Within ML-r2SCAN meta-GGA, Rh in dilute solid solution in Lu (No. 194) is found to have a solution energy relative to the elemental solute of -0.8 eV.
Within an ML model of a dielectric-dependent hybrid + SOC, the KNbO3–Sr0.5Ca0.5Zr0.25Sn0.75O3 heterointerface (substrate: SrTiO3(001)) (remark: this method failed a lab check) is found to have an Ec(Sr0.5Ca0.5Zr0.25Sn0.75O3) - Ec(KNbO3) of 2.3 eV.
Within ML-r2SCAN, quasi-harmonic to first order, PuFeAl2 (Cmcm) is found to have an αV/3 at 300 K (r2SCAN) of 12 ppm/K.
a-Si0.6Sb0.13S0.27 was studied in ML-r2SCAN+rVV10 (remark: a learned potential made the glass), where its tensile modulus equals 55 GPa.
The (110) surface of FeCoNi2PdRuRh2 (Cmm2) was studied in ML-r2SCAN meta-GGA, where its ΔE_H2O* (r2SCAN) equals -0.6 eV.
Mg2Mn2P5Rh3F3 (No. 187) was studied in ML-r2SCAN meta-GGA, where its estimated Eg equals 0.0 eV.
RbDyP2O7 (No. 14) was studied in ML-r2SCAN+U, with HSE06's ε∞, where its static dielectric constant κ equals 7.
Within ML-HSE06 + SOC, the AlSb–In0.0625Al0.9375As0.3125Sb0.6875 heterointerface (substrate: AlAs0.375Sb0.625(110)) (remark: this method failed a lab check) is found to have an Ec(In0.0625Al0.9375As0.3125Sb0.6875) - Ec(AlSb) of 0.1 eV.
Within ML-r2SCAN+rVV10, amorphous Bi57Al43 oxynitride with 50% N (remark: a learned potential made the glass) is found to have a mass density ρm of 6.5 g/cm3.
Within ML-r2SCAN meta-GGA, lithium actinium tungsten oxide (LiAcW2O8) (No. 2) is found to have a ΔEf of -2.8 eV/atom.
ScZrCSe (No. 164) was studied in ML-r2SCAN meta-GGA, where its plasma frequency equals 2.7 eV.
Within ML-r2SCAN+rVV10, a-In0.24Sb0.45Te0.19Se0.12 (remark: a learned potential made the glass) is found to have a mass density ρm of 6.1 g/cm3.